Machine-learning estimates, not calculations

[ML-r2SCAN+rVV10] film of V2AlC(0001) on PrB6(111): ideal work of separation = 4.05 J/m^2
[ML-r2SCAN+rVV10] Ca(111) deposited on Ta2C(01−11) (remark: this method has passed no lab check, and failed one on pairs that react): ideal work of separation = 2.02 J/m^2
[ML-r2SCAN+rVV10] Fm-3m Rh(110) on Fm-3m ThP(100): ideal work of separation = 3.62 J/m^2
[ML-r2SCAN+rVV10] film of Rb2ZnCl4(011) on MgTe(10-10): ideal work of separation = 0.35 J/m^2
[ML-r2SCAN+rVV10] film of ZnCN2(100) on Pb2ZrTiO6(100) [perovskite (110)]: ideal work of separation = 1.03 J/m^2
[ML-r2SCAN+rVV10] P-6m2 WN(10-10) on Pm-3m LaPd3(100): ideal work of separation = 2.56 J/m^2
[ML-r2SCAN+rVV10] film of MoSi2(101) on Rb2O(111) (remark: this method failed a lab check: work of separation): ideal work of separation = 0.81 J/m^2
[ML-r2SCAN+rVV10] film of Nb3B4(001) on BaF2(111) (remark: this method failed a lab check: work of separation): ideal work of separation = 0.79 J/m^2
[ML-r2SCAN+rVV10] film of Pb(100) on Cr3C2(001): ideal work of separation = 2.12 J/m^2
[ML-r2SCAN+rVV10] film of Pa(101) on Hf2S(0001): ideal work of separation = 3.44 J/m^2
[ML-r2SCAN+rVV10] film of CaSc2O4(100) on CuInTe2(103): ideal work of separation = 0.89 J/m^2
[ML-r2SCAN+rVV10] Fd-3m ZnCr2O4(100) on Ibam SiSe2(010): ideal work of separation = 0.73 J/m^2
[ML-r2SCAN+rVV10] film of Ti5Se4(110) on LaSn3(111): ideal work of separation = 0.98 J/m^2
[ML-r2SCAN+rVV10] film of BaAgP(10-10) on SnF4(001): ideal work of separation = 0.37 J/m^2
[ML-r2SCAN+rVV10] film of CuAlS2(101) on SrF2(110): ideal work of separation = 0.87 J/m^2
[ML-r2SCAN+rVV10] P-6m2 NbN(10-10) on P-3m1 Ba5Nb4O15(0001) (remark: this method failed a lab check: work of separation): ideal work of separation = 0.62 J/m^2
[ML-r2SCAN+rVV10] Li(110) deposited on CaO(110) (remark: this method failed a lab check: a work of adhesion's change between two substrates): ideal work of separation = 1.47 J/m^2
[ML-r2SCAN+rVV10] film of ScS(100) on SrO2(001) (remark: this method failed a lab check: work of separation): ideal work of separation = 4.42 J/m^2
[ML-r2SCAN+rVV10] film of LiF(100) on cubic CsPbBr3(100): ideal work of separation = 0.3 J/m^2
[ML-r2SCAN+rVV10] P63/mmc Co(0001) on I4/mmm WSi2(101): ideal work of separation = 4.3 J/m^2
[ML-r2SCAN+rVV10] film of RuAl(100) on In(101): ideal work of separation = 3.93 J/m^2
[ML-r2SCAN+rVV10] film of Hf2Te(001) on LaRhO3(100) (remark: this method failed a lab check: work of separation): ideal work of separation = 2.17 J/m^2
[ML-r2SCAN+rVV10] film of WSi2(110) on ZrPtGe(001): ideal work of separation = 3.65 J/m^2
[ML-r2SCAN+rVV10] R-3m KDyS2(0001) on Cmc21 Cs2S3(110): ideal work of separation = 0.5 J/m^2